Estimates, from a fitted model

ML-estimated direct bandgap [eV]
BaYCuS3 = 2.51
Sr$_2$NbBiO$_6$ = 3.34
Ge$_2$SeO = 1.71
Dy$_3$Hf$_2$Br$_2$N$_5$ = 2.98
BaSmCuSe3 = 2.08
GdCoO$_3$ = 2.17
Tl$_3$Ga$_2$FeSe$_3$S$_3$ = 1.41
CrO = 2.31